Please note that all values here are machine-learned estimates of the indicated method's results, not actual calculations or measurements. Some random noise has been added.

Based on estimated r2SCAN+rVV10, the work of separation (relaxed separated slabs minus the joined interface, per unit area, with the impurity on its preferred side) for Pb(111) bonded to rutile-type MgF2(110) with C at a coverage of 1/4 ML in between (remark: this method failed a lab check: a work of adhesion's change between two substrates) is estimated at 0.43 J/m2.
Checked the estimated r2SCAN+rVV10 relaxed separation work for the RuAl(110)/orthorhombic perovskite-type YAlO3(100) interface with 6.6e14 Cr atoms per square centimetre (remark: this method failed a lab check: a work of adhesion's change between two substrates) and got 1.6 J/m2.
Within the estimated r2SCAN approximation, the relaxed work of separation (impurity left on the energetically preferred surface) for TaN(10-11) (ε-TaN structure) covered first with B at 6.0 atoms per nm² and then with TiN(001) (remark: not checked against measurements) takes the value about 1.8 J/m².
For the work of adhesion (energy per area to part the interface into relaxed surfaces, leaving the impurity where the energy is lower) for the Cu(001)/B-ended aluminium diboride-type TiB2(0001) interface with a sheet density of 1.3e15 Cl atoms per cm² (remark: this method has passed no lab check, and failed one on pairs that react), the estimated r2SCAN+rVV10 value is 1.32 J/m².
The predicted work of separation for a film of CuPd(110) on La2SiO5(-101) (X1 oxyorthosilicate structure) with 1.1e15 atoms/cm² of O at the interface (remark: not checked against measurements), using estimated r2SCAN, is 0.7 J/m².
The estimated r2SCAN+rVV10 value of the relaxed film-substrate work of separation for the Ir(111)/Al-ended Ti3AlC2(0001) (312 MAX structure) stack with 7.0 atoms of S per square nanometre between the layers (remark: this method has passed no lab check, and failed one on pairs that react) is about 1.01 J/m².
Estimated r2SCAN | Li2O(111) (antifluorite structure) coated with Rh(111), with 0.38 ML of O at the boundary (remark: not checked against measurements) | relaxed work of separation (impurity left on the energetically preferred surface) | about 0.5 J/m2
System: the Ru(0001)/B-ended VB2(0001) (aluminium diboride structure) interface with 1/4 ML of O (remark: this method has passed no lab check, and failed one on pairs that react); functional: estimated r2SCAN+rVV10; relaxed separation work (lower of the values for leaving the impurity on the film or on the substrate): about 2.5 J/m2.
As for CuZn(110) deposited over H at an areal density of 3.5 nm^-2 on rock salt-type TaN(001) (remark: this method has passed no lab check, and failed one on pairs that react), the separation energy per unit area (after relaxation, impurity kept on the side that minimizes the energy) with estimated r2SCAN+rVV10 comes out at about 2.0 J/m².
Estimated r2SCAN+rVV10 puts the work of adhesion (energy per area to part the interface into relaxed surfaces, leaving the impurity where the energy is lower) for Pt(111) on rutile-type SnO2(101) with a sheet density of 7.4e14 S atoms per cm² between them (remark: this method failed a lab check: a work of adhesion's change between two substrates) at 0.61 J/m2.
Question: For the Al(111)/MgB-ended MgB2(10-14) (aluminium diboride structure) boundary decorated with Cl impurities at 6.8e14 cm⁻² (remark: not checked against measurements), what is the relaxed work of separation (cost per unit area of detaching the film, with the impurity on the more favourable face) in estimated r2SCAN? Answer: about 0.0 J/m².
According to estimated r2SCAN+rVV10, the separation energy per unit area (after relaxation, impurity kept on the side that minimizes the energy) for the Fe(110)/Co-ended CoSi(111) (FeSi structure) interface with O at 1 monolayer coverage (remark: this method has passed no lab check, and failed one on pairs that react) equals about 1.47 J/m2.
What does estimated r2SCAN give for the interfacial work of separation of an overlayer of Pt(001) on matlockite-type BiOCl(001) with 11.9 atoms of B per square nanometre at the buried interface (remark: not checked against measurements)? 0.01 J/m2.
